Surrogate-model predictions

* wurtzite AlN, Cl substituting for N paired with Mg on the Al site: ML-predicted HSE06 (remark: shallow levels aren't counted) 0/-1 transition level relative to the CBM (downward) 0.3 eV